Read every value below as a machine-learned estimate of what the stated method would give, not as a calculation or measurement. Some random noise has been added.

When the Si_Ge substitutional defect at the interface that Ge(001) forms with Eu (bcc) (remark: an idealized interface) is treated with estimated r2SCAN, the segregation energy (final minus initial energy as the dopant leaves the semiconductor interior for the best interface site) is about 0.3 eV.
Method: estimated r2SCAN; property: interfacial dopant segregation energy; structure: one B atom in an interstitial position at the interface that Ge(110) forms with TaSi2 (remark: an idealized interface); value: -3.1 eV.
Our estimated r2SCAN estimate of the interfacial dopant segregation energy for one S atom in an interstitial position at the interface between K and Si(001) (remark: an idealized interface) is about -4.81 eV.
The interface segregation energy (lowest-energy interface site minus semiconductor bulk site) that estimated r2SCAN assigns to the ZrGe/Ge(111) heterointerface hosting substitutional Zn on the Ge site (remark: an idealized interface) is -0.76 eV.
Next is the B_Si substitutional defect placed at the ScP-on-Si(001) interface (remark: an idealized interface), where estimated r2SCAN puts the dopant segregation energy (positive if the dopant prefers the semiconductor interior to every interface site) at -0.6 eV.
The table lists the estimated r2SCAN bulk-to-interface transfer energy (dopant energy at the best interface site minus that in the semiconductor) for an interstitial Pd atom located at the SiGe3(001)/amorphous Dy0.6Hf0.4O1.7 boundary (remark: an idealized interface; a learned potential made the glass) as -2.1 eV.
Density functional theory with estimated r2SCAN puts the segregation energy (final minus initial energy as the dopant leaves the semiconductor interior for the best interface site) for the amorphous Ga2O3/Ge(001) heterointerface hosting interstitial O (remark: an idealized interface; a learned potential made the glass) at -3.32 eV.
The segregation energy per dopant atom that estimated r2SCAN assigns to an interstitial Pd atom at the buried interface of Hf5Ga3 (relaxed from COD 1523286)-covered Si(001) (remark: an idealized interface) is -2.9 eV.
For the F_i defect at the interface between HfOs and Si(110) (remark: an idealized interface), we find the estimated r2SCAN segregation energy (energy change on moving the dopant from inside the semiconductor to its most stable interface site) to be -1.3 eV.
The estimated r2SCAN prediction for the bulk-to-interface transfer energy (dopant energy at the best interface site minus that in the semiconductor) of N at an interstitial site at an interface site in the EuSi2/Si(001) stack (remark: an idealized interface) is -3.06 eV.
For one Te atom in place of a host Si atom at the buried interface of TiAl2-covered Si(111) (remark: an idealized interface), estimated r2SCAN gives the minimum segregation energy (interface minus semiconductor interior, at the most favourable site) as -1.8 eV.
The estimated r2SCAN prediction for the segregation energy per atom (most stable interface position minus a position inside the semiconductor) of a single W interstitial sitting between the HfRu film and the Si(110) surface (remark: an idealized interface) is -3.3 eV.
When the BaGe/Si(001) heterointerface hosting the Ru interstitial (remark: an idealized interface) is treated with estimated r2SCAN, the dopant segregation energy (positive if the dopant prefers the semiconductor interior to every interface site) is about -0.7 eV.
In estimated r2SCAN, the best-site segregation energy (interface minus semiconductor interior) associated with an extra Cu atom between lattice sites at the interface between Sc5Si3 (Mn5Si3 type) and SiGe(001) (remark: an idealized interface) is -1.66 eV.
System: Zn at an interstitial site at the Si(001) face beneath a layer of amorphous In0.8Nb0.2O1.7 (remark: an idealized interface; a learned potential made the glass); functional: estimated r2SCAN; best-site segregation energy (interface minus semiconductor interior): -1.7 eV.
